Output of a DFT surrogate for real and hypothetical materials (not first-principles results).

crystal, space group, case, method, result
BeRuSbO6, P42nm, -, ML-r²SCAN, predicted Eg^SOC 0.75 eV
"MgS/GaSb0.8125As0.1875 interface, strained to GaSb (001)", -, -, ML-HSE06 + SOC, predicted bandgap of MgS 3.17 eV
Na3La3Tl3Au5S10, Pm, at 300 K, ML-r²SCAN, Cv-weighted anharmonic phonon linewidth as % of frequency 6.45
C14H24Cl3CoN4, P-1, -, ML-r2SCAN+rVV10 shifted to the HSE06 gap, refractive index n (λ → ∞) 1.69
YTi4As6, P4/mmm, -, ML-r²SCAN, elastic constant C13 62 GPa
Cr2GeO4, I41/a, -, ML-r2SCAN+U, splitting between the top valence band and the next same-spin band 0.006 eV
TiNi4La, C2/m, -, ML-r²SCAN, spin polarization P of the electric current 4 %
Sr2CaSi2Ni2P, Cmcm, -, ML-r²SCAN, product of resistivity and electron mean free path along the most favourable axis 15.7 ×10⁻¹⁶ Ω m²
CuTaO3F, P-1, -, ML-r²SCAN, predicted V(dE_g/dV) 0.36 eV
P63mc CdBr2(0001) [4H polytype] on P3121 GaPO4(0001), -, -, ML-r2SCAN+rVV10, interface dipole (ID) -1.44 eV
NaIn2VF6, R-3m, -, ML-r2SCAN+U shifted to the HSE06 gap, "E_onset (direct absorption, α = 10/μm) 5.61 eV"
KCu2Au3, P6/mmm, neutral vacant Cu site (Va_Cu), ML-r²SCAN, total magnetic moment change ΔM upon vacancy formation 0.000 μ_B
Ta3Fe5, Immm, -, ML-r²SCAN, absorptive part of the interband relative permittivity at 0.75 eV 49.6
Li6GePS4(001) slab, Fddd, -, ML-r²SCAN, predicted surface electronic gap 0.81 eV
GdAlO3 (100)/La2O2Te (103) interface, -, -, ML-r2SCAN+rVV10, interface dipole (ID) 0.38 eV
Sr2Ca6La2Sn11Sb2, Amm2, -, ML-r²SCAN, largest principal plasma frequency 3.20 eV